Properties predicted by machine learning for known or invented materials (not calculations)

Task: estimate the ML-DFT (r2SCAN) result for a-SiO₂/(Th,P)Ox/a-HfO₂ (Th:P = 75:25 in the interlayer) (remark: a learned potential made the glass; this method failed a lab check; the HfO2 is largely crystalline).
Answer: Vt shift -0.412 V

Task: estimate the ML-DFT (r2SCAN) result for PtGa (space group Pm-3m).
Answer: predicted VBM–CBM gap 0.00 eV

Q: What does ML-DFT (r2SCAN) give for Ca3Sn (space group Pm-3m)?
A: The plasma frequency is 0.84 eV.

Q: What does ML-DFT (r2SCAN) give for Ra₇Ca₂₅O₃₂ (space group No. 221)?
A: The modulus of rigidity (G) is 59 GPa.